Compound; Symmetry; System; Functional; Remark; Result
(110) Cs2AgBiO3 surface; P2_13; -; ML-DFT (r2SCAN); -; surface energy per unit area 0.25 J/m2
Sr3Mn8Al6PRh20; Pm-3m; -; ML-DFT (r2SCAN); -; estimated band gap E_g 0.00 eV
melt-quenched amorphous Al30Ga8Te8Se54 (at.%); -; -; ML-r2SCAN with HSE06's shift; "a learned potential made the glass; this method failed a lab check"; estimated band gap energy by the Tauc method 2.11 eV
InP/GaAs1−xSbx (x = 0.5625) interface, coherently strained to (001)-oriented In0.9125Al0.0875As; -; -; ML-HSE06 with spin–orbit coupling; this method failed a lab check; valence band offset of InP with respect to GaAs0.4375Sb0.5625 -0.75 eV
Sr3Nb2O8; R-3m; (0001) surface, from the bulk band edges; ML-hybrid DFT (HSE06); -; ionization potential (IP) 5.39 eV
(0001) Ti3Ir2Ru2 surface; R-3m; -; ML-DFT (r2SCAN); -; surface energy per unit area 2.47 J/m2
monolayer GaTe on AuAl2(111); -; -; ML-r2SCAN+rVV10; -; unrelaxed work of separation W_sep 0.44 J/m2
cubic SnF3(100) with a CrB-type TaB(010) overlayer; -; -; ML-r2SCAN+rVV10 with HSE06 band edges; this method failed a lab check; barrier height Φ_Bn 0.99 eV
GaAs1−xSbx (x = 0.6875)/GaAs1−xSbx (x = 0.625) interface, coherently strained to (110)-oriented CdSe; -; -; ML-HSE06 with spin–orbit coupling; this method failed a lab check; valence band offset of GaAs0.3125Sb0.6875 with respect to GaAs0.375Sb0.625 0.02 eV
CsLa4Al2Si8; P-3m1; -; ML-DFT (r2SCAN); -; E_form -0.56 eV atom⁻¹
rhombohedral B(10-11)/cubic BAs(111)B heterostructure; -; -; ML-r2SCAN+rVV10 with HSE06 band edges; -; valence band offset of B with respect to BAs -0.15 eV
orthorhombic CsCuO(100)/β-TeO3(01-12) heterostructure; -; -; ML-r2SCAN+rVV10 with HSE06 band edges; -; valence band offset of CsCuO with respect to TeO3 2.60 eV
V3SI7; P3m1; -; ML-r2SCAN and r2SCAN+rVV10; -; low-frequency dielectric constant 9.2
Ti3Pd5 on Ge(111); -; -; ML-DFT (r2SCAN); -; interfacial energy γ 0.08 J/m2
GaSe(0001) [P6_3/mmc] with a hexagonal Nd(0001) overlayer; -; -; ML-r2SCAN+rVV10 with HSE06 band edges; "this method failed a lab check; 4f levels left out"; barrier height Φ_Bn 1.13 eV
KBa2Ga2Ge2N2; R-3m; -; ML-r2SCAN+rVV10; -; incompressibility 47.5 GPa
melt-quenched amorphous (ZrO2)0.723(ZnO)0.213(Al2O3)0.064; -; -; ML-r2SCAN with HSE06's shift; "a learned potential made the glass; this method failed a lab check"; estimated band gap energy by the Tauc method 5.13 eV
Li4MgN2; Immm; at 300 K; ML-DFT (r2SCAN); -; isotopically pure lattice thermal conductivity 9.3 W/mK
(0001) Ca3P2S8 surface; P-3m1; from the bulk band edges; ML-r2SCAN+rVV10; -; ionization potential (IP) 5.79 eV
amorphous Ti82Hf11Y7 oxide; -; -; ML-r2SCAN with HSE06's shift; "a learned potential made the glass; this method failed a lab check"; estimated band gap energy by the Tauc method 4.08 eV
Ba3PtAu2Al9; P4/nmm; -; ML-DFT (r2SCAN); -; E_form -0.55 eV atom⁻¹
thortveitite-type In2Si2O7(010)/cubic InP(100) stack; -; -; ML-r2SCAN+rVV10; this method failed a lab check; W_sep 1.62 J/m2
Sn2VO(PO4)2; C2/c; -; ML-hybrid DFT (HSE06); -; ε_∞ 3.51
ZrFeSi2; Cmcm; -; ML-DFT (r2SCAN); -; room-temperature resistivity 37.1 micro-ohm cm